Machine-learning estimates, not calculations

Ta2GaC(0001) [P63/mmc]/gadolinium orthogallate (001) [Pnma] stack | estimated r2SCAN+rVV10 (remark: this method failed a lab check: work of separation) | work of separation: 2.91 J/m²
silver(100) [Fm-3m]/HfIr3(111) [Pm-3m] stack | estimated r2SCAN+rVV10 | work of separation: 3.04 J/m²
titanium diselenide (0001) [P-3m1]/cadmium bromide (0001) [P63mc] [4H polytype] stack | estimated r2SCAN+rVV10 (remark: this method failed a lab check: work of separation) | work of separation: 0.23 J/m²
nickel carbide (01-12) [R-3c]/platinum silicide (101) [Pnma] stack | estimated r2SCAN+rVV10 | work of separation: 3.68 J/m²
gadolinium niobate (110) [C2/c]/TiPtGe(110) [F-43m] stack | estimated r2SCAN+rVV10 | work of separation: 1.87 J/m²
Ca-terminated calcium zirconate (010) covered by beryllium(0001) | estimated r2SCAN+rVV10 (remark: this method failed a lab check: a work of adhesion's change between two substrates) | work of separation: 1.31 J/m²
Rh(111) on MgF2(100) (rutile structure) | estimated r2SCAN+rVV10 (remark: this method failed a lab check: a work of adhesion's change between two substrates) | work of separation: 0.45 J/m²
RuAl(110) on Si2N2O(110) (sinoite structure) | estimated r2SCAN+rVV10 (remark: this method failed its lab check) | work of separation: 2.1 J/m²
barium titanate (110) [P4mm]/magnesium germanium arsenide (110) [I-42d] stack | estimated r2SCAN+rVV10 | work of separation: 1.26 J/m²
P4/mmm TiAl(001) on I-42d SiO2(001) | estimated r2SCAN+rVV10 (remark: this method failed a lab check: work of separation) | work of separation: 2.96 J/m²
platinum(100) [Fm-3m]/calcium oxide (100) [Fm-3m] stack | estimated r2SCAN+rVV10 (remark: this method failed a lab check: work of separation) | work of separation: 1.51 J/m²
P-3m1 NiTe2(0001) on R-3m SmSI(0001) | estimated r2SCAN+rVV10 (remark: this method failed a lab check: work of separation) | work of separation: 0.22 J/m²